* Fe2HfGe in C2/c: ML-DFT-r2SCAN shear modulus G 76 GPa
* ThNbB4 in Cmmm: ML-DFT-r2SCAN shear modulus G 179 GPa
* Mg2CoCl7 in Fm-3m: ML-DFT-r2SCAN shear modulus G 15 GPa
* Mn6H6N2O2 in P21/c: ML-r²SCAN+rVV10 shear modulus G 34 GPa
* BaGdPd2P2 in P63/mmc: ML-DFT-r2SCAN shear modulus G 41 GPa
* Co5Ga4As2 in R-3m: ML-DFT-r2SCAN shear modulus G 44 GPa
* Al2Co4S3O9 in Amm2: ML-DFT-r2SCAN shear modulus G 44 GPa
* Cs3TlI4 in R-3m: ML-DFT-r2SCAN shear modulus G 4.6 GPa
* Ca2TeO5 in P21/c: ML-DFT-r2SCAN shear modulus G 58 GPa
* Ba2GeS4 in C2/m: ML-r²SCAN+rVV10 shear modulus G 16 GPa
* ScZrNb3VC4 in R3m: ML-DFT-r2SCAN shear modulus G 121 GPa
* Sc2Ni2Ge3 in C2/m: ML-DFT-r2SCAN shear modulus G 66 GPa